Approximate values from a learned model:

crystal, method, remark, valence-band offset (Zn0.25Cd0.75S0.5Te0.5 minus AlAs0.125Sb0.875) [eV]
Zn0.25Cd0.75S0.5Te0.5/AlAs0.125Sb0.875 on AlSb(110), ML-HSE06 with spin–orbit coupling, this method failed a lab check, -0.77